Calculated results with some random noise added

silicon, P on Si's site next to interstitial C; approximate HSE06; energy lowering upon pairing, P_Si(+1) + C_i(-1) + e⁻ → P_Si–C_i(-1) 1.35 eV
m-ZrO2, complex of Ge at a Zr site and substitutional Sc on the Zr sublattice; approximate HSE06; transition level above valence band (0/-1) 0.98 eV
BN, Ti atom at an interstitial site [+2], zinc-blende; approximate HSE06; migration barrier (in all three dimensions) 1.35 eV
zinc-blende SiGe, C_Si substitutional defect paired with the Ge monovacancy at nearest-neighbour distance, an ordered alloy; approximate HSE06 (remark: C_Si–v_Ge(0) can rearrange into a lower defect; C_Si(0) can rearrange into a lower defect; v_Ge(0) can rearrange into a lower defect); stabilization energy of the pair in C_Si(0) + v_Ge(0) → C_Si–v_Ge(0) 0.26 eV
In0.5Ga0.5As, with In and Ga in alternate (001) planes (the real alloy is mostly random), P_As–V_As pair, q = +1; approximate r2SCAN; migration energy (within the (0 0 1) plane) 2.3 eV
monoclinic HfO2 in P21/c, complex of C in place of one O atom and Nb replacing a Hf atom; approximate HSE06 (remark: C_O–Nb_Hf(+7) may not be converged; C_O–Nb_Hf(+5) may not be converged); +7/+5 thermodynamic level (from VBM) 1.54 eV
2H-WSe2 in P63/mmc, complex of substitutional oxygen on the selenium sublattice and a hydrogen atom at an interstitial site; approximate HSE06; pair binding energy (O_Se(0) + H_i(0) + e⁻ → O_Se–H_i(-1)) 0.72 eV
2H-MoS2 in P63/mmc, interstitial H next to interstitial H; approximate HSE06; binding energy (positive if they attract) (Fermi level at mid-gap) 1.78 eV
ZnO, interstitial Ta [+3], wurtzite; approximate r2SCAN (remark: In r2SCAN a form with the displaced host atom further from the guest, or the host further rearranged, lies up to 0.6 eV below the lowest compact form; In r2SCAN, at the highest saddle, a mostly filled level lies 0.18 eV above the host's conduction edge, so with that method's gap the defect may not hold this charge there); diffusion barrier (within the (0 0 1) plane) 1.31 eV
zinc-blende GaP, S substituting P and migrating via a P vacancy carrying total charge +2; approximate r2SCAN (remark: The guest and the vacancy have formal charges of one sign, so they may repel, and be kept together only by the definition); migration barrier (in all three dimensions) 2.29 eV
zinc-blende GaAs, As_Ga-Ga_As complex; approximate HSE06; transition level above valence band (0/-2) 0.57 eV
diamond (C), P_C-S_C complex; approximate HSE06; binding energy of the complex formed via P_C(+1) + S_C(0) → P_C–S_C(+1) -0.38 eV
3C-SiC, Co atom at an interstitial site with charge 0, unpaired electrons: 1; approximate r2SCAN; diffusion barrier (in all three dimensions) 3.16 eV
2H-AlN, Ca_Al-Li_Al complex; approximate HSE06 (remark: the host may rearrange around Ca_Al–Li_Al(+2)); binding energy of the pair in charge state +2 0.51 eV
Sc2O3 in Ia-3, interstitial F atom in charge state -1, bixbyite; approximate HSE06; diffusion barrier (in all three dimensions) 2.08 eV
α-CaF2, complex of La in place of one Ca atom and O on the F site; approximate HSE06 (remark: the host may rearrange around La_Ca–O_F(+2)); +2/+1 ionization level above the VBM 1.04 eV
In2O3 in Ia-3, Be migration by the interstitial mechanism, bixbyite, charge +2; approximate HSE06; migration barrier (in all three dimensions) 1.86 eV
monoclinic Ga2O3, F on O's site next to Zn on Ga's site; approximate HSE06; binding energy (positive if they attract) (Fermi level at the host's own trapped hole's level) 0.03 eV
cuprite Cu2O, Cl on O's site next to N on O's site; approximate HSE06 (remark: Cl_O–N_O(-1) has rearranged away from the named sites; Cl_O–N_O can rearrange into a lower defect); charge-conserving binding energy for Cl_O(0) + N_O(-1) → Cl_O–N_O(-1) 0.51 eV
litharge-type SnO, In_Sn substitutional defect next to the O vacancy; approximate HSE06; binding energy in the neutral charge state 0.63 eV
fcc Cu, In_Cu with a neighbouring V_Cu; approximate r2SCAN; migration barrier (in all three dimensions) 1.28 eV
β-Si3N4, one P atom in place of a host Si atom directly beside H at an interstitial site; approximate HSE06 (remark: some electrons of P_Si–H_i(-4) may be the host's own; P_Si–H_i(-4) may not be converged); transition level above valence band (-2/-4) 5.22 eV
hexagonal GaN, complex of a F atom occupying a N site and P at a N site; approximate HSE06; binding energy of the pair in charge state +2 0.32 eV
quartz-type GeO2, 1NN complex of an empty O lattice site with Al occupying one Ge site; approximate HSE06; binding energy (Fermi level at the conduction band's bottom) -0.51 eV
SiO2, -1 state of diffusing B interstitials, α-quartz; approximate r2SCAN (remark: The r2SCAN search in the smaller supercell gave a path whose top lies 0.4 eV above this path's highest saddle in that same cell); long-range migration barrier (in all three dimensions) 2.87 eV
zinc-blende CdTe, Li interstitial in charge state +1; approximate HSE06; migration barrier (in all three dimensions) 0.64 eV
HfSiO4 in I41/amd, nearest-neighbor pair of a H atom at an interstitial site and a H interstitial; approximate HSE06; +2/0 level relative to the VBM 3.67 eV
rock-salt MgO, Ti_Mg-H_i complex; approximate HSE06; transition level above valence band (+1/0) 3.73 eV
zircon (ZrSiO4), Y_Zr-Y_Zr complex; approximate HSE06; transition level above valence band (0/-1) 0.74 eV
cubic Y2O3, extra, interstitial oxygen atom; approximate HSE06; 0/-2 level relative to the VBM 1.86 eV
Hf0.5Zr0.5O2 in hafnia's polar orthorhombic form, with Hf and Zr in alternate (001) planes, C_O substitution paired with a H atom at an interstitial site; approximate HSE06 (remark: the host may rearrange around C_O–H_i(+7); C_O–H_i(+7) may not be converged; the host may rearrange around C_O(+6); C_O(+6) may not be converged); energy released by the reaction C_O(+6) + H_i(+1) → C_O–H_i(+7) -0.33 eV
zinc-blende BAs, beryllium substituting for boron paired with silicon on the arsenic site; approximate HSE06; binding energy associated with Be_B(-1) + Si_As(-1) + 2 h⁺ → Be_B–Si_As(0) -0.01 eV